Cs0.51Rb0.49EuCl3; ML-estimated bandgap; 2.99 eV
Sr2FeRb2(SeO)2; ML-estimated bandgap; 2.46 eV
Al<sub>2</sub>Cl<sub>8</sub>Co; ML-estimated bandgap; 3.93 eV
Zn<sub>0.97</sub>Hg<sub>0.03</sub>Se; ML-estimated bandgap; 2.52 eV
C<sub>6</sub>N<sub>6</sub>Ni<sub>5</sub>O<sub>10</sub>Si; ML-estimated bandgap; 3.57 eV
ClH<sub>3</sub>O; ML-estimated bandgap; 8.19 eV
Na2GeS3; ML-estimated bandgap; 3.23 eV
CuS<sub>3</sub>Sn; ML-estimated bandgap; 1.56 eV